YAl3N4 [Cm], Si on Al's site by an ML model of the study of a defect (r2SCAN, against HSE06's band edges) (remark: further charges may be stable) → E_form (mid-gap Fermi level, growth conditions favoring the defect) -0.52 eV
zinc diarsenide [C222₁], point defect C_As by an ML model of the study of a defect (r2SCAN, against HSE06's band edges) (remark: further charges may be stable) → E_form (mid-gap Fermi level, growth conditions favoring the defect) 2.55 eV
Ca₃Cr₂O₇ [Cmc2₁], point defect F_O, in the growth that favours it most by ML-r2SCAN with HSE06 band edges (remark: further charges may be stable) → formation energy (EF = Eg/2) -0.39 eV
AlNO₂Zn₂ [Cmc2₁], point defect Co_Al by an ML model of the study of a defect (r2SCAN, against HSE06's band edges) (remark: further charges may be stable) → E_form (mid-gap Fermi level, growth conditions favoring the defect) 1.83 eV